Compound  Space group  Functional  K0 [GPa]
Y3Al4Ge2  P-62m  ML-DFT (r2SCAN)  83
V5Mo2Rh  I4/mmm  ML-DFT (r2SCAN)  235
Sr2Cu7O14  No. 2  ML-r2SCAN+U  73
Ti6Fe2Co4Ir3  No. 225  ML-DFT (r2SCAN)  198
Fe10Ir2Pt3  No. 63  ML-DFT (r2SCAN)  208
Sc4CuRh2  R-3m  ML-DFT (r2SCAN)  106
Ru4Pt3  No. 139  ML-DFT (r2SCAN)  303
Sm9Fe8Zr12O48  C2  ML-DFT (r2SCAN)  176
Pb3In4S12  No. 113  ML-r2SCAN+rVV10  40
LuSc2Tl2Se3BrO6  No. 2  ML-DFT (r2SCAN)  42
Sb5Nb7Se14  No. 15  ML-DFT (r2SCAN)  58
ZnBe7Te8  No. 26  ML-DFT (r2SCAN)  57